Rough figures, taken from calculations and perturbed at random

Task: estimate the approximate HSE06 result for Ta_i, q = +5 in bixbyite In2O3 (remark: In r2SCAN a form with the displaced host atom further from the guest, or the host further rearranged, lies up to 1.2 eV below the lowest compact form).
Answer: migration energy (in all three dimensions) 1.45 eV

Q: What does approximate HSE06 give for the Sn_Ge-H_i pair in zinc-blende SiGe (an ordered alloy) (remark: Sn_Ge(0) can rearrange into a lower defect)?
A: The binding energy of the neutral pair is -0.06 eV.

Task: estimate the approximate HSE06 result for the 1NN complex of substitutional C on the O site with substitutional C on the O site in HfZrO4 [Pc] (an ordered alloy) (remark: the host may rearrange around C_O–C_O(+8); C_O–C_O(+8) may not be converged; the host may rearrange around C_O(+4); a level of C_O–C_O may be missing).
Answer: fixed-charge binding energy (q = +8) -0.91 eV

Task: estimate the approximate HSE06 result for a complex of yttrium at a hafnium site and yttrium replacing a hafnium atom in monoclinic HfO2.
Answer: defect-pair binding energy for Y_Hf(0) + Y_Hf(0) → Y_Hf–Y_Hf(0) 0.17 eV

Q: What does approximate HSE06 give for Sn occupying one Si site and a single Al atom replacing Si side by side in alpha-quartz SiO2 [P3221] (remark: some electrons of Al_Si–Sn_Si(-2) may be the host's own)?
A: The binding energy (attraction positive) for Al_Si(-1) + Sn_Si(-1) → Al_Si–Sn_Si(-2) is -0.86 eV.

Q: What does approximate HSE06 give for an interstitial H atom directly beside Al on the Mg sublattice in rock-salt MgO?
A: The association energy for Al_Mg(+1) + H_i(+1) → Al_Mg–H_i(+2) is -0.49 eV.

Q: What does approximate r2SCAN give for Cu migration by the interstitial mechanism in La2O3 [P-3m1] (hexagonal, charge +2, unpaired electrons: 1) (remark: The lowest form's or the saddle's largest moves, in the smaller cell and then in HSE06, add up to over 0.8 Å, so HSE06's value is less sure)?
A: The hopping barrier for long-range diffusion (within the (0 0 1) plane) is 0.63 eV.

Task: estimate the approximate HSE06 result for the first-neighbour pair formed by Mg substituting for B and the C-on-B substitution in h-BN [P63/mmc] (remark: C_B–Mg_B(-2) has rearranged away from the named sites).
Answer: binding energy for C_B(-1) + Mg_B(-1) → C_B–Mg_B(-2) 0.47 eV

Task: estimate the approximate r2SCAN result for Au on W moving with a neighbouring V_W in W [Im-3m] (bcc).
Answer: diffusion barrier (in all three dimensions) 1.62 eV

Q: What does approximate HSE06 give for an interstitial N atom directly beside one As atom in place of a host Si atom in 4H-SiC [P63mc] (remark: N_i can rearrange into a lower defect)?
A: The association energy for As_Si(+1) + N_i(+1) → As_Si–N_i(+2) is -0.46 eV.

Task: estimate the approximate HSE06 result for N at an interstitial site adjacent to Bi at a site normally held by Si in silicon.
Answer: +1/0 ionization level above the VBM 0.12 eV

Q: What does approximate HSE06 give for the In_Ga-V_Ga complex in beta-Ga2O3 (remark: In_Ga–v_Ga(-3) may not be converged; In_Ga–v_Ga can rearrange into a lower defect)?
A: The -2/-3 charge-state transition energy above the VBM is 2.23 eV.

Task: estimate the approximate HSE06 result for the nearest-neighbour configuration of substitutional As on the N site and an interstitial N atom in wurtzite GaN.
Answer: defect-pair binding energy for As_N(0) + N_i(0) → As_N–N_i(0) -0.04 eV

Q: What does approximate r2SCAN give for diffusing F interstitials, q = -1 in SrTiO3 (tetragonal)?
A: The diffusion barrier (within the (1 1 0) plane) is 1.41 eV.

Task: estimate the approximate HSE06 result for B migration by the interstitial mechanism in LaAlO3 [R-3c] (rhombohedral, charge +3).
Answer: activation energy for migration (within the (0 0 1) plane) 1.27 eV

Q: What does approximate HSE06 give for the N vacancy in wurtzite AlN?
A: The ε(+1/0) above the valence band maximum is 4.31 eV.

Task: estimate the approximate HSE06 result for the Si-on-C substitution paired with substitutional P on the C site at nearest-neighbour distance in C [Fd-3m].
Answer: fixed-charge binding energy (q = -1) -0.89 eV

Task: estimate the approximate r2SCAN result for diffusing Ga interstitials carrying total charge +3 in ZnO [P63mc] (wurtzite) (remark: In r2SCAN a form with the displaced host atom further from the guest, or the host further rearranged, lies up to 0.3 eV below the lowest compact form).
Answer: migration barrier (within the (0 0 1) plane) 1.15 eV

Q: What does approximate HSE06 give for the nearest-neighbour pair of P at a site normally held by Te and a vacant Zn site in zinc-blende ZnTe (remark: P_Te–v_Zn can rearrange into a lower defect)?
A: The stabilization energy of the pair in P_Te(-1) + v_Zn(0) → P_Te–v_Zn(-1) is 0.33 eV.

Q: What does approximate HSE06 give for N_O + V_O complex in the +1 charge state in rutile GeO2?
A: The long-range migration barrier (in all three dimensions) is 2.3 eV.

Q: What does approximate HSE06 give for a complex of the Si_Al substitutional defect and the C-on-As substitution at nearest-neighbour separation in zinc-blende AlAs [F-43m]?
A: The neutral binding energy is 2.27 eV.

Task: estimate the approximate r2SCAN result for S migration by the interstitial mechanism in ZrSiO4 [I41/amd] (zircon-type, charge +2).
Answer: migration barrier (along [0 0 1]) 1.65 eV

Q: What does approximate HSE06 give for a C atom occupying an O site next to a vacant O site in α-Al2O3?
A: The energy of the 0/-1 transition above the valence band top is 4.5 eV.

Task: estimate the approximate HSE06 result for a complex of substitutional As on the B sublattice and Si in place of one B atom in zinc-blende BAs.
Answer: binding energy (attraction positive) for As_B(+1) + Si_B(+1) → As_B–Si_B(+2) -0.59 eV